Within ML-r²SCAN+U, the (001) surface of Cs2Co(NO3)4 (space group P-1) (from the bulk band edges) is found to have an ionization energy of 5.94 eV.